# A fitted model's guesses for materials that may not exist

When Ti6TaNb2 in Ibam is calculated with ML-r²SCAN, the reflectivity at 650 nm is 60 %.
We ran ML-r²SCAN on YW3B6 in Cmmm and found that its reflectivity at 650 nm is 55 %.
We ran ML-r²SCAN on Sr4Mn4Bi3Sb5 in P-4m2 and found that its reflectivity at 650 nm is 35 %.
When PdSc4 in Im-3m is calculated with ML-r²SCAN, the reflectivity at 650 nm is 55 %.
When Y2Cu7In3 in P2/m is calculated with ML-r²SCAN, the reflectivity at 650 nm is 60 %.
We ran ML-r2SCAN+rVV10 on Ni1 S1 Te2 Tl1 in #164 and found that its reflectivity at 650 nm is 53 %.
We ran ML-r²SCAN on Ag9 Ba2 Mg3 Sr4 in #123 and found that its reflectivity at 650 nm is 61 %.
We ran ML-r²SCAN on Ni12O in P312 and found that its reflectivity at 650 nm is 66 %.
When As2 C2 Hf3 Zr1 in #162 is calculated with ML-r²SCAN, the reflectivity at 650 nm is 44 %.
We ran ML-r²SCAN on Au4 Pd1 Ta5 in #115 and found that its reflectivity at 650 nm is 56 %.
We ran ML-r²SCAN on C4 Co1 Lu3 in #71 and found that its reflectivity at 650 nm is 44 %.
We ran ML-r²SCAN on Ca2Be10Zn3Cu4Ni12 in Immm and found that its reflectivity at 650 nm is 63 %.